Estimates for ideal, clean interfaces

Within surrogate r²SCAN+rVV10, Pnma IrSi(101) on Cmce Ga(001) is found to have a work of separation per unit area of 2.1 J/m2.

Within surrogate r²SCAN+rVV10, R-3 ZnSnF6(01-12) on R-3m B6As(10-11) is found to have a work of separation per unit area of 1.7 J/m2.

Within surrogate r²SCAN+rVV10, Fm-3m Ca(110) on R-3m KErTe2(10-14) (remark: this method failed a lab check: work of separation) is found to have a work of separation per unit area of 0.9 J/m2.

Na(110) on HfO2(100) (polar orthorhombic hafnia structure) was studied in surrogate r²SCAN+rVV10 (remark: this method failed a lab check: a work of adhesion's change between two substrates), where its interface separation energy equals 0.9 J/m2.